Estimates, from a fitted model

# ML-estimated volume per atom [Å³]; ML-estimated thermal conductivity [W/(m K)]
Zr6CuGe10Br: 18.18 9
Li0.85K0.15H2BrO: 14.07 1.1
EuAl0.7Si1.3Rh2: 17.40 17
Rb3PS4: 30.1 0.9
Ga(BrO3)3: 14.77 1.9
P0.8As0.2S: 24.1 2.1
CsPHO3F: 16.34 0.9
Y0.6Lu0.4MnSe3: 23.2 1.1
Fe2Se4O11: 14.01 3.1
Ta2Pb2O7: 14.11 1.8
CuH6C4Au2N6: 12.61 1.8
HoH12O15N3 (space group P-1): 9.63 1.2
Bi1.99As0.01Mg4O9: 11.54 5.4
ordered MgTe0.75Se0.25: 30.9 4.2
RbSrLaGe2O7: 16.11 1.5
Ca2CeH7: 12.01 4.2
K1.92Na0.08Ge4O9: 13.46 3.3
La2FeO4: 14.02 2.4
CrSi0.25Ge0.75Te3: 27.2 1.2
Co3MnC4: 8.84 10
NaISF4: 20.0 0.9
HoBrWO4: 17.47 2.6
CeAgAuP2: 19.86 1.4